Estimates from a network trained on simulations for materials that may not exist.

We ran ML-r²SCAN on amorphous Si28.2Y11O36.5N24.3 (remark: a learned potential made the glass) and found that its formation energy is -2.36 eV/atom.
We ran ML-r²SCAN on amorphous La22.3Si14.6Y3.6O42.2N17.2 (remark: a learned potential made the glass) and found that its formation energy is -2.84 eV/atom.
When amorphous Se-Ge-Te (22 at.% Ge and 11 at.% Te, balance Se) is calculated with ML-r2SCAN+D3 (remark: a learned potential made the glass), the formation energy is -0.09 eV/atom.
We ran ML-r²SCAN on amorphous 59.1SrO·27.3SiO2·13.6La2O3 (remark: a learned potential made the glass) and found that its formation energy is -3.26 eV/atom.
When amorphous Sb81Ta19 oxynitride with 35% N is calculated with ML-r²SCAN (remark: a learned potential made the glass), the formation energy is -1.37 eV/atom.
When amorphous Se-Si-S-As-Ge (28 at.% Si, 13 at.% S, 10 at.% As and 5 at.% Ge, balance Se) is calculated with ML-r2SCAN+D3 (remark: a learned potential made the glass), the formation energy is -0.32 eV/atom.
We ran ML-r²SCAN on amorphous silicon aluminum yttrium oxide (Si0.64Al0.19Y0.17O1.82) (remark: a learned potential made the glass) and found that its formation energy is -3.10 eV/atom.
When amorphous lanthanum gallium tantalum oxide (La0.5Ga0.46Ta0.04O1.54) is calculated with ML-r²SCAN (remark: a learned potential made the glass), the formation energy is -2.97 eV/atom.
We ran ML-r2SCAN+D3 on amorphous Se-Te-Si-Ge (27 at.% Te, 20 at.% Si and 19 at.% Ge, balance Se) (remark: a learned potential made the glass) and found that its formation energy is -0.13 eV/atom.
When amorphous Se-Sb-As-Si (13 at.% Sb, 5 at.% As and 4 at.% Si, balance Se) is calculated with ML-r2SCAN+D3 (remark: a learned potential made the glass), the formation energy is -0.05 eV/atom.
We ran ML-r²SCAN on amorphous 76.5SiO2·14.8Y2O3·8.6La2O3 (remark: a learned potential made the glass) and found that its formation energy is -3.25 eV/atom.
We ran ML-r2SCAN+D3 on amorphous Ge25Sb6S69 (remark: a learned potential made the glass) and found that its formation energy is -0.23 eV/atom.
When amorphous Te-As-Se-Ge (26 at.% As, 22 at.% Se and 13 at.% Ge, balance Te) is calculated with ML-r2SCAN+D3 (remark: a learned potential made the glass), the formation energy is 0.03 eV/atom.
We ran ML-r2SCAN+D3 on amorphous Te3Se7 (remark: a learned potential made the glass) and found that its formation energy is 0.08 eV/atom.
We ran ML-r2SCAN+D3 on amorphous Se53Sb9S38 (remark: a learned potential made the glass) and found that its formation energy is 0.06 eV/atom.
We ran ML-r²SCAN on amorphous Si-Ti-La-O (cation ratio Si:Ti:La = 85:11:4) (remark: a learned potential made the glass) and found that its formation energy is -2.98 eV/atom.
When amorphous Se-Ge-Al (11 at.% Ge and 6 at.% Al, balance Se) is calculated with ML-r2SCAN+D3 (remark: a learned potential made the glass), the formation energy is -0.11 eV/atom.
When amorphous La21.9Si18.7O38N21.4 is calculated with ML-r²SCAN (remark: a learned potential made the glass), the formation energy is -2.66 eV/atom.
When amorphous silicon lanthanum aluminum oxide (Si0.54La0.4Al0.06O1.77) is calculated with ML-r²SCAN (remark: a learned potential made the glass), the formation energy is -3.29 eV/atom.
When amorphous silicon tantalum lanthanum oxide (Si0.51Ta0.34La0.15O2.095) is calculated with ML-r²SCAN (remark: a learned potential made the glass), the formation energy is -3.06 eV/atom.
When amorphous Ga67Sc33 oxynitride with 20% N is calculated with ML-r²SCAN (remark: a learned potential made the glass), the formation energy is -2.29 eV/atom.
When amorphous Al56La44 oxynitride with 28% N is calculated with ML-r²SCAN (remark: a learned potential made the glass), the formation energy is -2.74 eV/atom.
When amorphous Ge-S-Si-Te (23 at.% S, 21 at.% Si and 18 at.% Te, balance Ge) is calculated with ML-r2SCAN+D3 (remark: a learned potential made the glass), the formation energy is -0.06 eV/atom.
We ran ML-r2SCAN+D3 on amorphous Se-As-Ge (23 at.% As and 8 at.% Ge, balance Se) (remark: a learned potential made the glass) and found that its formation energy is -0.05 eV/atom.